A fitted model's guesses (not first-principles results).

InAs/AlAsP (P fraction 0.5) heterostructure grown on InP(001)
functional: ML-HSE06 with spin–orbit coupling
remark: this method failed a lab check
valence band offset of the first layer with respect to the second layer: 0.63 eV

ZnCdTe (Zn fraction 0.5)/Zn0.1875Cd0.8125Se0.9375Te0.0625 heterostructure grown on GaSb(001)
functional: ML-HSE06 with spin–orbit coupling
remark: this method failed a lab check
valence band offset of the first layer with respect to the second layer: 0.75 eV

AlSb/Cd0.4375Mg0.5625Te on In0.5Ga0.5Sb(001)
functional: ML-HSE06 with spin–orbit coupling
remark: this method failed a lab check
valence band offset of the first layer with respect to the second layer: 0.84 eV

InAlAs (In fraction 0.6875)/Cd0.875Mg0.125S0.8125Te0.1875 heterostructure grown on InP(001)
functional: ML-HSE06 with spin–orbit coupling
remark: this method failed a lab check
valence band offset of the first layer with respect to the second layer: 0.79 eV

GaAsP (P fraction 0.625)/InAs heterostructure grown on GaP(001)
functional: ML-HSE06 with spin–orbit coupling
remark: this method failed a lab check
valence band offset of the first layer with respect to the second layer: -0.75 eV

HgCdTe (Hg fraction 0.625)/InSb heterostructure grown on CdTe(001)
functional: ML-HSE06 with spin–orbit coupling
remark: this method failed a lab check
valence band offset of the first layer with respect to the second layer: -0.29 eV

In0.25Al0.75As0.875P0.125/GeSn (Sn fraction 0.125) heterostructure grown on Ge(110)
functional: ML-HSE06 with spin–orbit coupling
remark: this method failed a lab check
valence band offset of the first layer with respect to the second layer: -1.26 eV

Ge/GaAsP (P fraction 0.6875) heterostructure grown on Si0.375Ge0.625(001)
functional: ML-HSE06 with spin–orbit coupling
remark: this method failed a lab check
valence band offset of the first layer with respect to the second layer: 0.85 eV

AlAsSb (Sb fraction 0.625)/AlGaSb (Al fraction 0.875) heterostructure grown on GaSb(001)
functional: ML-HSE06 with spin–orbit coupling
remark: this method failed a lab check
valence band offset of the first layer with respect to the second layer: -0.19 eV

InGaAs (In fraction 0.75)/In0.125Al0.625Ga0.25As0.5Sb0.5 heterostructure grown on AlAs(110)
functional: ML-HSE06 with spin–orbit coupling
remark: this method failed a lab check
valence band offset of the first layer with respect to the second layer: -0.13 eV

InSb/InAlSb (In fraction 0.375) heterostructure grown on GaSb(001)
functional: ML-HSE06 with spin–orbit coupling
remark: this method failed a lab check
valence band offset of the first layer with respect to the second layer: 0.45 eV

GaSb/In0.8125Ga0.1875As0.5P0.5 heterostructure grown on InAs(001)
functional: ML-HSE06 with spin–orbit coupling
remark: this method failed a lab check
valence band offset of the first layer with respect to the second layer: 0.64 eV

SiGe (Ge fraction 0.3125)/SiGe (Ge fraction 0.125) heterostructure grown on Si0.5Ge0.5(001)
functional: ML-HSE06 with spin–orbit coupling
remark: this method failed a lab check
valence band offset of the first layer with respect to the second layer: 0.09 eV

GaSb/In0.25Al0.25Ga0.5Sb on GaSb(001)
functional: ML-HSE06 with spin–orbit coupling
remark: this method failed a lab check
valence band offset of the first layer with respect to the second layer: 0.02 eV

Al0.875Ga0.125As0.0625P0.9375/AlAsP (P fraction 0.4375) heterostructure grown on InP(110)
functional: ML-HSE06 with spin–orbit coupling
remark: this method failed a lab check
valence band offset of the first layer with respect to the second layer: -0.07 eV

InAs0.5P0.5/In0.875Ga0.125As0.1875P0.8125 on InP(001)
functional: ML-HSE06 with spin–orbit coupling
remark: this method failed a lab check
valence band offset of the first layer with respect to the second layer: 0.20 eV

InGaAs (In fraction 0.4375)/MgSSe (Se fraction 0.375) heterostructure grown on In0.25Al0.75As(001)
functional: ML-HSE06 with spin–orbit coupling
remark: this method failed a lab check
valence band offset of the first layer with respect to the second layer: 2.14 eV

Zn0.5625Cd0.4375S0.5625Te0.4375/GaSb heterostructure grown on InP(110)
functional: ML-HSE06 with spin–orbit coupling
remark: this method failed a lab check
valence band offset of the first layer with respect to the second layer: -1.45 eV

InAlAs (In fraction 0.9375)/Cd0.6875Mg0.3125S0.875Se0.125 heterostructure grown on Zn0.5Mg0.5Se(001)
functional: ML-HSE06 with spin–orbit coupling
remark: this method failed a lab check
valence band offset of the first layer with respect to the second layer: 1.72 eV

InAlP (In fraction 0.75)/Al0.375Ga0.625As0.75P0.25 heterostructure grown on AlAs(001)
functional: ML-HSE06 with spin–orbit coupling
remark: this method failed a lab check
valence band offset of the first layer with respect to the second layer: -0.26 eV

InGaAs (In fraction 0.5)/InAlAs (In fraction 0.75) heterostructure grown on GaSb(110)
functional: ML-HSE06 with spin–orbit coupling
remark: this method failed a lab check
valence band offset of the first layer with respect to the second layer: 0.19 eV

ZnSe0.6875Te0.3125/GaAs0.4375Sb0.5625 on ZnSe0.875Te0.125(001)
functional: ML-HSE06 with spin–orbit coupling
remark: this method failed a lab check
valence band offset of the first layer with respect to the second layer: -1.05 eV

In0.4375Ga0.5625As0.625P0.375/InAlAs (In fraction 0.125) heterostructure grown on Al0.75Ga0.25As(001)
functional: ML-HSE06 with spin–orbit coupling
remark: this method failed a lab check
valence band offset of the first layer with respect to the second layer: 0.37 eV

AlGaAs (Al fraction 0.8125)/InAlAs (In fraction 0.5625) heterostructure grown on GaAs(001)
functional: ML-HSE06 with spin–orbit coupling
remark: this method failed a lab check
valence band offset of the first layer with respect to the second layer: -0.40 eV